1. Zn₀.₈In₀.₁₁W₀.₀₉O₁.₂₃₅ glass: ML-r2SCAN+rVV10 (remark: a learned potential made the glass) density (d) 6.08 g/cm^3